# Output of a DFT surrogate for possibly hypothetical materials

[ML-HSE06] triclinic NiSb2F12(101) surface (P-1, triclinic), from the bulk band edges: IP = 11.54 eV
[ML-r2SCAN+rVV10] orthorhombic Ba2CaAs2(121) surface (Ibam, orthorhombic), from the bulk band edges: IP = 2.72 eV
[ML-r2SCAN] orthorhombic GdAlO3(110) surface (Imma, orthorhombic), from the bulk band edges: IP = 6.83 eV
[ML-HSE06] tetragonal RbTaTeO6(110) surface (P4122, tetragonal), from the bulk band edges: IP = 7.42 eV
[ML-r2SCAN] EuAlF5 (Immm), (031) surface, from the bulk band edges: IP = 3.69 eV
[ML-r2SCAN+U] monoclinic LiCoO2(100) surface (C2/m, monoclinic), from the bulk band edges: IP = 5.03 eV
[ML-HSE06] orthorhombic KBaNa2Te4IrPt(100) surface (Cmc21, orthorhombic), from the bulk band edges: IP = 4.13 eV
[ML-HSE06] monoclinic Sn(OH)I(100) surface (P21/m, monoclinic), from the bulk band edges: IP = 5.81 eV
[ML-r2SCAN] cubic Ca3PbS4(110) surface (I-43m, cubic), from the bulk band edges: IP = 4.80 eV
[ML-r2SCAN] orthorhombic TiTeSe2O8(101) surface (Ibca, orthorhombic), from the bulk band edges: IP = 7.06 eV
[ML-r2SCAN+rVV10] monoclinic KErBr4(010) surface (P2/c, monoclinic), from the bulk band edges (remark: 4f levels left out): IP = 6.94 eV
[ML-r2SCAN] monoclinic CsCuO2(100) surface (P21/m, monoclinic), from the bulk band edges: IP = 3.49 eV
[ML-r2SCAN] rhombohedral BaPbZr2O6(21-31) surface (R3, rhombohedral), from the bulk band edges: IP = 5.31 eV
[ML-HSE06] trigonal Dy4O5S(01-12) surface (P-3m1, trigonal), from the bulk band edges (remark: 4f levels left out): IP = 5.56 eV
[ML-HSE06] monoclinic Pb2Sn4O9F2(131) surface (C2/m, monoclinic), from the bulk band edges: IP = 7.19 eV
[ML-r2SCAN+rVV10] TlInS3 (Amm2), (106) surface, from the bulk band edges: IP = 5.96 eV